These calculated values have been blurred a little, so none is exact.

In the approximate DFT-HSE06 description of the complex formed by Cl replacing O and Na replacing Cu in cuprite red copper oxide (remark: Cl_O–Na_Cu(-1) has rearranged away from the named sites), the ε(−/+) − Ev is about 0.87 eV.
Next is the complex formed by Al replacing Zn and a native O interstitial in indium gallium zinc oxide (InGaZnO4) (P2/m, #10, an ordered alloy), where approximate DFT-HSE06 puts the association energy (> 0 is attractive) for neutral pair from neutral constituents at 0.85 eV.
Applied to the complex formed by C replacing Si and Ge replacing Si in β-trisilicon tetranitride (remark: the host may rearrange around C_Si–Ge_Si(-4); some electrons of C_Si–Ge_Si(-4) may be the host's own; C_Si–Ge_Si(-4) may not be converged), approximate DFT-HSE06 gives the metastable Ec − ε(4−/3−) as 0.8 eV.
Next is the complex formed by Si replacing Sc and an O monovacancy in cubic scandium sesquioxide, where approximate DFT-r2SCAN puts the metastable ε(3−/2−) − Ev at 4.2 eV.
At the approximate r2SCAN+rVV10 with HSE06 band edges level, the conduction band lineup (YOI measured from MoTeSe) for monolayer YOI stacked on monolayer MoTeSe is about 1.68 eV.
Approximate HSE06 + spin-orbit coupling puts the change in electron barrier height (ΔΦB,n) for the S-doped a-Ti0.50Si0.50/Si contact (wide sample 3, dopant on Si site 6 in the film, next to 7 Ti + 2 Si) at about -0.05 eV.
With exchange and correlation described by approximate DFT-HSE06, the association energy (> 0 is attractive) for neutral pair from neutral constituents for the complex formed by Ti replacing Mg and a Mg monovacancy in rock-salt magnesium monoxide is 8.33 eV.
If approximate DFT-HSE06 is used for vacancy-assisted diffusion of substitutional Se on Te sites in zinc telluride (ZnTe) (F-43m, #216, zinc-blende, net charge 0), the resulting highest solute-jump saddle-point energy Esp is about 1.71 eV.
Checked the approximate r2SCAN+rVV10 with HSE06 band edges conduction band lineup (KCl measured from GeSe) for KCl(110) [Fm-3m] on a GeSe(001) [Pnma] substrate and got 1.92 eV.
For the relative energy of an interstitial in the bulk of Si0.5Ge0.5 (main interface site as zero) of the oxygen interstitial defect at the interface formed by Si0.5Ge0.5 on the (110) face of silicon (1.19×10¹⁴ per cm²) (remark: the alloy is an ordered stand-in), approximate DFT-HSE06 yields about -0.02 eV.
With approximate DFT-HSE06, the segregation energy from bulk Si for substitutional C on Ge or Si sites at the Ge/Si(001) interface (1.69×10¹⁴ per cm²) is -0.09 eV.
According to approximate r2SCAN+rVV10 with HSE06 band edges, the valence band lineup (Si3N4 measured from HgCdTe2) for Si3N4(10-10) [P31c] on a HgCdTe2(100) [P-4m2] [zincblende (110)] substrate equals about -1.30 eV.
What does approximate DFT-r2SCAN give for the vacancy formation energy (Evf) of vacancy-assisted diffusion of substitutional Co on Ir sites in iridium (Ir) (Fm-3m, #225, fcc)? 1.39 eV.
Approximate DFT-r2SCAN | substitutional S on the Ge site at the GaAs/Ge(001) interface (1.55×10¹⁴ per cm²) | change in the band offsets of GaAs relative to Ge | about 0.43 eV
The approximate r2SCAN (Ansatz, on VASP's structure, spin orbit: False) segregation energy with respect to a bulk site for the tin impurity occupying silicon site 3 in plane 3, surrounded by 4 Si, at an amorphous Ni0.50Si0.50 contact on silicon (sample 4) is about -0.14 eV.
Our approximate DFT-HSE06 estimate of the metastable Ec − ε(+/2+) for Si on N's site next to interstitial H in beta-Si3N4 (P63/m) is about 3.55 eV.
The table lists the approximate r2SCAN+rVV10 with HSE06 band edges conduction band lineup (GeAsSe measured from HgCdTe2) for GeAsSe(001) [Pnna] on a HgCdTe2(100) [P-4m2] [zincblende (110)] substrate as about 1.51 eV.
Question: For vacancy-assisted diffusion of substitutional N on O sites in germanium(IV) oxide (GeO2) (P3_121, #152, α-quartz, singly positive) (remark: r2SCAN's barrier changed by -0.34 eV from the smaller supercell to the larger, so it may not be converged in the cell's size; In r2SCAN a form with the empty site further from the guest, or the host further rearranged, lies up to 1.4 eV below the lowest compact form; The r2SCAN search in 243 sites also met a path whose top is at only about 2.0 eV), what is the three-dimensional migration energy in approximate DFT-HSE06? Answer: about 3.3 eV.
